Estimated by a model fitted to DFT

We ran ML-predicted DFT-HSE06 on interstitial Cl next to interstitial N in 4H-SiC [P63mc] and found that its E_bind for Fermi level in the middle of the gap (positive = bound) is 1.75 eV. When the calcium–sodium complex (Ca_Zr–Na_i) in baddeleyite (zirconium dioxide) is calculated with ML-estimated DFT-HSE06 (remark: shallow levels aren't counted), the charge-state transition level (1+/1-) referenced to the VBM is 1.08 eV. When the arsenic–rhenium complex (As_O–Re_Al) in θ-aluminum oxide is calculated with ML-estimated DFT-HSE06 (remark: shallow levels aren't counted), the charge-state transition level (0/1-) referenced to the VBM is 4.76 eV. We ran ML-estimated DFT-HSE06 on the strontium–tungsten complex (Sr_Hf–W_Hf) in ferroelectric orthorhombic hafnia and found that its E_bind for Sr_Hf^2- + W_Hf^1+ → (Sr_Hf–W_Hf)^1- (positive = bound) is 0.63 eV.